These calculated values have been blurred a little, so none is exact

Crystal & Space group & System & Theory & Remark & Result \\
\hline
2H-MoS2 & P63/mmc & C on S's site next to a vacancy of S & approximate HSE06 hybrid DFT & - & transition level above valence band (-1/-2) 0.83 eV \\
β-Ga2O3 & C2/m & C on O's site next to interstitial Li & approximate HSE06 hybrid DFT & - & transition level above valence band (+1/-1) 3.19 eV \\
GaN & - & (Li_{Ga} + Li_{i}) complex & approximate HSE06 hybrid DFT & - & binding energy (positive if they attract) (between neutral defects) 3.86 eV \\
BN & F-43m & O on N's site next to a vacancy of N & approximate HSE06 hybrid DFT & O_N–v_N can rearrange into a lower defect; v_N can rearrange into a lower defect & binding energy (positive if they attract) (O_N(+1) + v_N(+1) → O_N–v_N(+2)) -0.2 eV \\
zinc-blende ZnS & F-43m & Cl on S's site next to a vacancy of S & approximate HSE06 hybrid DFT & the host may rearrange around Cl_S–v_S(0); the host may rearrange around Cl_S–v_S(-1) & transition level above valence band (0/-1) 3.05 eV \\
CuAu-I ordered InGaAs2 & P-4m2 & Si on Ga's site next to interstitial H, an ordered alloy & approximate HSE06 hybrid DFT & Si_Ga–H_i(+2) can rearrange into a lower defect & binding energy (positive if they attract) (Fermi level at the valence band's top) -0.03 eV \\
wurtzite BeO & P63mc & vacancy of Be next to a vacancy of O & approximate HSE06 hybrid DFT & v_Be–v_O(-4) is lower with its parts further apart; v_Be–v_O(-4) may not be converged & transition level above valence band (-2/-4) 9.8 eV \\
fluorite CaF2 & - & (Na_{Ca} + Na_{Ca}) complex & approximate HSE06 hybrid DFT & - & binding energy (positive if they attract) (between neutral defects) 0.82 eV \\
bixbyite Sc2O3 & Ia-3 & Ag_{i} migration, q = +1 & approximate HSE06 hybrid DFT & - & migration barrier (in all three dimensions) 1.32 eV \\
TiO2 & P42/mnm & La migration by the interstitial mechanism, rutile, charge +3 & approximate r2SCAN meta-GGA & The r2SCAN search in the smaller supercell gave a path whose top lies 0.3 eV above this path's highest saddle in that same cell; r2SCAN's barrier changed by -0.38 eV from the smaller supercell to the larger, so it may not be converged in the cell's size; In r2SCAN a form with the displaced host atom further from the guest, or the host further rearranged, lies up to 0.7 eV below the lowest compact form & migration barrier (in all three dimensions) 1.42 eV \\
Cu2O & Pn-3m & (Zn_{Cu} + Zn_{Cu}) complex & approximate HSE06 hybrid DFT & - & binding energy (positive if they attract) (Zn_Cu(0) + Zn_Cu(0) → Zn_Cu–Zn_Cu(0)) 0.6 eV \\
4H-SiC & P6_3mc & complex formed by antisite C on the Si sublattice and vanadium at the Si position & approximate HSE06 hybrid DFT & - & binding energy (positive if they attract) (C_Si(0) + vanadium_Si(+1) → C_Si–vanadium_Si(+1)) 0.11 eV \\
ZrSiO4 & I41/amd & N on O's site next to N on O's site & approximate HSE06 hybrid DFT & - & binding energy (positive if they attract) (Fermi level at the host's own trapped electron's level) -0.11 eV \\
beta-Si3N4 & P6_3/m & (Al_{Si} + Mg_{Si}) complex & approximate HSE06 hybrid DFT & the host may rearrange around Al_Si–Mg_Si(+1) & binding energy (positive if they attract) (Al_Si(0) + Mg_Si(0) + h⁺ → Al_Si–Mg_Si(+1)) 0.85 eV \\
cubic Y2O3 & Ia-3 & (Ge_{Y} + Zr_{Y}) complex & approximate HSE06 hybrid DFT & - & binding energy (positive if they attract) (Ge_Y(-1) + Zr_Y(0) → Ge_Y–Zr_Y(-1)) 0.57 eV \\
ZnO & - & (Al_{Zn} + V_{Zn}) complex & approximate HSE06 hybrid DFT & - & binding energy (positive if they attract) (Al_Zn(+1) + v_Zn(-1) → Al_Zn–v_Zn(0)) 1.04 eV \\
hexagonal La2O3 & P-3m1 & Sn_{i} migration, q = +4 & approximate r2SCAN meta-GGA & - & migration barrier (within the (0 0 1) plane) 1.41 eV \\
Al & - & vacancy-assisted diffusion of substitutional Ge on Al sites & approximate r2SCAN meta-GGA & - & migration barrier (in all three dimensions) 0.7 eV \\
HfZrO4 & Pc & (La_{Hf} + Ti_{Hf}) complex, ordered arrangement of the alloy atoms & approximate HSE06 hybrid DFT & - & transition level above valence band (-1/-2) 3.8 eV \\
monoclinic HfO2 & P21/c & interstitial F next to interstitial H & approximate HSE06 hybrid DFT & F_i–H_i can rearrange into a lower defect & transition level above valence band (0/-2) 4.08 eV \\
zinc-blende SiGe & - & (Sb_{Si} + Sn_{Ge}) complex, ordered arrangement of the alloy atoms & approximate HSE06 hybrid DFT & Sn_Ge(0) can rearrange into a lower defect & binding energy (positive if they attract) (between neutral defects) 0.62 eV \\
tetragonal SnO & P4/nmm & vacancy-assisted diffusion of substitutional F on O sites, q = +1 & approximate HSE06 hybrid DFT & - & migration barrier (within the (0 0 1) plane) 1.76 eV \\
tetragonal SrTiO3 & I4/mcm & Si_{i} migration, q = +4 & approximate r2SCAN meta-GGA & - & migration barrier (in all three dimensions) 1.67 eV \\
Pt & - & vacancy-assisted diffusion of substitutional Cu on Pt sites & approximate r2SCAN meta-GGA & - & migration barrier (in all three dimensions) 1.58 eV \\
hafnon (HfSiO4) & - & (Ti_{Hf} + Y_{Hf}) complex & approximate HSE06 hybrid DFT & - & binding energy (positive if they attract) (Ti_Hf(+1) + Y_Hf(0) → Ti_Hf–Y_Hf(+1)) 0.03 eV \\
rhombohedral YOF & R-3m & Zn_{i} migration, q = +2 & approximate r2SCAN meta-GGA & - & migration barrier (within the (0 0 1) plane) 2.8 eV \\
Si & - & (Pt_{Si} + F_{i}) complex & approximate HSE06 hybrid DFT & - & binding energy (positive if they attract) (between neutral defects) 1.42 eV \\
C & Fd-3m & (Mg_{C} + C_{i}) complex & approximate HSE06 hybrid DFT & - & transition level above valence band (-1/-2) 4.13 eV \\
bixbyite In2O3 & - & (C_{O} + Mg_{In}) complex & approximate HSE06 hybrid DFT & C_O–Mg_In(+3) has rearranged away from the named sites; at or just beyond a band edge in HSE06 & transition level above valence band (+3/0) 3.45 eV \\
AlN & - & (O_{N} + Zr_{Al}) complex & approximate HSE06 hybrid DFT & - & binding energy (positive if they attract) (O_N(+1) + Zr_Al(+1) → O_N–Zr_Al(+2)) -0.56 eV \\
InGaZnO4 & P2/m & (W_{In} + V_{Zn}) complex, ordered arrangement of the alloy atoms & approximate HSE06 hybrid DFT & W_In(+3) may not be converged; the host may rearrange around v_Zn(+1); a lower state of v_Zn(+1) may be missing & binding energy (positive if they attract) (Fermi level at the valence band's top) -0.54 eV \\
fluorite-type NiSi2 & Fm-3m & vacancy-assisted diffusion of substitutional P on Si sites & approximate r2SCAN meta-GGA & - & migration barrier (in all three dimensions) 1.16 eV \\